According to ML-HSE06, Rb10Tl3V6BiO27 (P-3m1) has a predicted least direct gap with spin-orbit coupling of 3.2 eV.
At the ML-HSE06 level, orthorhombic LaCrInGeAuSe5 (Pnma, No. 62) shows a predicted least direct gap with spin-orbit coupling of 0.9 eV.